Source of all values: a machine-learned model estimating the named method's output, not calculations or measurements. Some random noise has been added.

Applied to a defect pair of Ni in an interstitial position and Ni in an interstitial position in diamond-cubic Ge, surrogate HSE06 gives the binding energy (positive if they attract) (between neutral defects) as 1.00 eV.
The surrogate HSE06 prediction for the E_bind (neutral pair from neutral constituents, > 0 is attractive) of the F_i–Sb_As pair in zinc-blende GaAs is 1.0 eV.
Turning to the boron interstitial at the boundary between SiGe (100) and a film of Rh2Si (Co2Si type) (remark: an idealized interface), the surrogate r2SCAN interface segregation energy (referenced to the dopant inside the semiconductor, negative if the best interface site attracts it) amounts to -3.43 eV.
In this work, the Eb (neutral pair from neutral constituents, > 0 is attractive) for the Ga_Ce-N_O complex in ceria (CeO₂) (No. 225) at the surrogate HSE06 level is 0.2 eV.
For the Al–Au complex (Al(Hf)–Auᵢ) in ordered Hf₀.₅Zr₀.₅O₂ (Pc, an ordered alloy), the association energy for neutral defects (isolated defects minus complex) expected from surrogate HSE06 is 2.96 eV.
Our surrogate r2SCAN estimate of the relaxed interfacial work of separation for the Cr (110)/Na2O (111) interface with chlorine at 4.8 atoms per nm² (remark: not checked against measurements) is 0.1 J m⁻².
Our surrogate r2SCAN estimate of the segregation energy (final minus initial energy as the dopant leaves the semiconductor interior for the best interface site) for the magnesium-on-Ge substitution located at the Ge (110)/Co boundary (remark: an idealized interface) is -2.42 eV.
For interstitial Li next to interstitial Zn in rhombohedral LaAlO3 (R-3c), surrogate HSE06 gives the binding energy Eb for neutral defects (energy released on pairing) as about 0.76 eV.
Q: What is the surrogate r2SCAN segregation energy (negative when the best interface site is more stable than a site inside the semiconductor) for the boron-on-Si substitution at the boundary between Si (111) and a film of Er (remark: an idealized interface)? A: -1.2 eV.
Note that the surrogate r²SCAN+rVV10 work of separation (relaxed separated slabs minus the joined interface, per unit area, with the impurity on its preferred side) for the Ir (111)-on-KCl (001) interface carrying 11.3 atoms of chlorine per square nanometre (remark: this method failed a lab check: a work of adhesion's change between two substrates) is 0.44 J m⁻².
Checked the surrogate r2SCAN segregation energy per dopant atom for one gallium atom in place of a host Si atom at the TiIr/Si (100) interface (remark: an idealized interface) and got -0.8 eV.
According to surrogate HSE06, the binding energy (positive if they attract) (between neutral defects) for Au on W's site next to O on Se's site in 2H-WSe2 (P63/mmc) equals 0.00 eV.
The surrogate HSE06 data give the association energy (neutral defects, isolated defects minus complex) for a complex of Nb on a lattice site and vanadium at an interstitial site in cubic diamond (C) as 2.8 eV.
Using surrogate HSE06, we find that the binding energy (neutral defects, positive means attraction) for a complex of substitutional As on the F site and substitutional Te on the F site in fluorite CaF2 is 2.3 eV.
With the surrogate HSE06 functional, the pairing energy for neutral defects (energy released on pairing) for C_{i}-Ti_{i} in β-Si3N4 (P6_3/m) works out to about 3.7 eV.
Surrogate HSE06 puts the total vacancy-dopant binding energy for a complex of one vacancy and one Mg and two Sb on adjoining lattice sites in diamond-cubic germanium (remark: all defects neutral) at 5.0 eV.
